Values estimated by a neural network (not calculations).

ML-r2SCAN meta-GGA run on Si3Ni2Sn8Rh3 in P-1, no. 2 finished: resistivity–mean free path product (ρλ) = 26.1 ×10⁻¹⁶ Ω m²
ML-r2SCAN meta-GGA run on La7Ni5Cu6Ga3 in P-6 finished: resistivity–mean free path product (ρλ) = 27.3 ×10⁻¹⁶ Ω m²
ML-r2SCAN meta-GGA run on Zn2Ga2Ni2PdPt2Au in Amm2 finished: resistivity–mean free path product (ρλ) = 12.5 ×10⁻¹⁶ Ω m²
ML-r2SCAN meta-GGA run on CaMgZn4 in P6/mmm finished: resistivity–mean free path product (ρλ) = 11.2 ×10⁻¹⁶ Ω m²
ML-r2SCAN meta-GGA run on Ru6Na5Si in Cmmm, no. 65 finished: resistivity–mean free path product (ρλ) = 19.0 ×10⁻¹⁶ Ω m²
ML-r2SCAN+rVV10 run on Y4PdTe2Ge in Pm, no. 6 finished: resistivity–mean free path product (ρλ) = 40.8 ×10⁻¹⁶ Ω m²
ML-r2SCAN meta-GGA run on MgRhPd6 in P4/mmm, no. 123 finished: resistivity–mean free path product (ρλ) = 11.0 ×10⁻¹⁶ Ω m²
ML-r2SCAN meta-GGA run on LaZn5 in P-4m2, no. 115 finished: resistivity–mean free path product (ρλ) = 14.9 ×10⁻¹⁶ Ω m²
ML-r2SCAN meta-GGA run on Ti3TaW2 in P-3m1 finished: resistivity–mean free path product (ρλ) = 8.4 ×10⁻¹⁶ Ω m²
ML-r2SCAN meta-GGA run on BaZnAl4 in Cmmm, no. 65 finished: resistivity–mean free path product (ρλ) = 14.7 ×10⁻¹⁶ Ω m²
ML-r2SCAN meta-GGA run on Ag12Rb3Sn in P4/mmm, no. 123 finished: resistivity–mean free path product (ρλ) = 20.2 ×10⁻¹⁶ Ω m²
ML-r2SCAN meta-GGA run on Zr5RhCu4 in P6_3/mmc, no. 194 finished: resistivity–mean free path product (ρλ) = 16.7 ×10⁻¹⁶ Ω m²
ML-r2SCAN meta-GGA run on ordered Ca3LaTa0.75Nb2.25Bi8 in Cm, no. 8 finished: resistivity–mean free path product (ρλ) = 61.1 ×10⁻¹⁶ Ω m²
ML-r2SCAN meta-GGA run on La2ScRu3 in P4/mmm finished: resistivity–mean free path product (ρλ) = 10.7 ×10⁻¹⁶ Ω m²
ML-r2SCAN meta-GGA run on MoCr2 in Cmcm finished: resistivity–mean free path product (ρλ) = 15.4 ×10⁻¹⁶ Ω m²
ML-r2SCAN meta-GGA run on SbO2 in I4_1/amd, no. 141 finished: resistivity–mean free path product (ρλ) = 27.2 ×10⁻¹⁶ Ω m²